Approximate values from a learned model for real and hypothetical materials (not simulated directly).

K2Na3B3 (P-1)
functional: ML-DFT (r2SCAN)
plasma energy: 3.1 eV

Ni16IrRhS16 (P4mm)
functional: ML-DFT (r2SCAN)
plasma energy: 2.1 eV